Estimated by a model fitted to DFT

Compound & Theory & Remark & Ideal work of separation [J/m2] \\
\hline
P4/mmm FePt(100) on I4/mcm Mo2B(211) & ML-estimated r2SCAN+rVV10 & - & 4.8 \\
Pnma NiGe(001) on Pbam Ti9Se2(100) & ML-estimated r2SCAN+rVV10 & - & 4.1 \\
rhombohedral ZnSnF$_{6}$(01$\bar{1}$2)/rhombohedral CaGa$_{2}$As$_{2}$(10$\bar{1}$4) junction & ML-estimated r2SCAN+rVV10 & - & 0.5 \\
cubic Pd(111)/tetragonal BaCu$_{2}$O$_{2}$(112) junction & ML-estimated r2SCAN+rVV10 & this method failed a lab check: work of separation & 1.6 \\
Ce(111)–SrVO$_{3}$(110) interface & ML-estimated r2SCAN+rVV10 & this method has passed no lab check, and failed one on pairs that react & 2.7 \\
cubic CdS(100)/monoclinic NdB$_{3}$O$_{6}$(10$\bar{1}$) junction & ML-estimated r2SCAN+rVV10 & - & 0.5 \\
tetragonal Nb$_{4}$N$_{5}$(001)/cubic Rh(111) junction & ML-estimated r2SCAN+rVV10 & - & 3.2 \\
Fm-3m Au(100) on Fd-3m PrMg2(100) & ML-estimated r2SCAN+rVV10 & - & 3 \\
rhombohedral NaScO$_{2}$(10$\bar{1}$1)/tetragonal Cu$_{2}$HgSiTe$_{4}$(103) junction & ML-estimated r2SCAN+rVV10 & - & 0.8 \\
hexagonal Hf$_{5}$Si$_{3}$(10$\bar{1}$0)/cubic TiIr$_{3}$(100) junction & ML-estimated r2SCAN+rVV10 & - & 6.2 \\
Fd-3m HfW2(110) on R-3m RbNdSe2(10-14) & ML-estimated r2SCAN+rVV10 & this method failed a lab check: work of separation & 1.7 \\
TiN(001)–NaF(110) interface & ML-estimated r2SCAN+rVV10 & this method failed a lab check: a work of adhesion's change between two substrates & 0.7 \\
Fm-3m VN(100) on R-3m NaN3(01-12) & ML-estimated r2SCAN+rVV10 & this method failed a lab check: work of separation & 0.6 \\
Fm-3m Co2MnSi(111) on I4/m Ga2Te5(100) & ML-estimated r2SCAN+rVV10 & this method failed a lab check: work of separation & 2.6 \\
cubic La(111)/orthorhombic Nb$_{2}$B$_{3}$(111) junction & ML-estimated r2SCAN+rVV10 & - & 3.1 \\
cubic Cr(110)/tetragonal RuIn$_{3}$(101) junction & ML-estimated r2SCAN+rVV10 & this method failed a lab check: work of separation & 2.8 \\
rhombohedral GeTe(11$\bar{2}$0)/rhombohedral NaInS$_{2}$(10$\bar{1}$1) junction & ML-estimated r2SCAN+rVV10 & - & 0.4 \\
orthorhombic Cu$_{2}$SnTe$_{3}$(010)/cubic SrCl$_{2}$(111) junction & ML-estimated r2SCAN+rVV10 & this method failed a lab check: work of separation & 0.2 \\
cubic TbHg(111)/hexagonal Ta$_{2}$GaC(0001) junction & ML-estimated r2SCAN+rVV10 & - & 3.3 \\
Ni(111)–α-cristobalite-type SiO$_{2}$(111) interface & ML-estimated r2SCAN+rVV10 & this method failed a lab check: a work of adhesion's change between two substrates & 1 \\
hexagonal Yb$_{3}$Si$_{5}$(10$\bar{1}$1)/cubic MgCu$_{2}$(110) junction & ML-estimated r2SCAN+rVV10 & - & 2.3 \\
hexagonal ThNi$_{2}$(0001)/cubic ScPt$_{3}$(111) junction & ML-estimated r2SCAN+rVV10 & - & 3.8 \\
trigonal Ta$_{2}$C(01$\bar{1}$1)/tetragonal NbPd$_{3}$(001) junction & ML-estimated r2SCAN+rVV10 & - & 4.6 \\
cubic ScB$_{12}$(111)/hexagonal Er(0001) junction & ML-estimated r2SCAN+rVV10 & - & 5 \\